# Values estimated by a neural network for known or invented materials

Within ML-hybrid DFT (HSE06), amorphous La50Si50 oxynitride with 27% N (remark: a learned potential made the glass) is found to have a predicted band gap including tail states of 4.26 eV.